Surrogate-model predictions

P4/mbm Hf3Si2(100) on Pbcn Mo2C(101) by estimated r2SCAN+rVV10 => W<sub>sep</sub> 4.54 J m-2
Pm-3m ErMg(100) on R-3m Ge4As2Te7(0001) by estimated r2SCAN+rVV10 (remark: this method failed a lab check: work of separation) => W<sub>sep</sub> 2.7 J m-2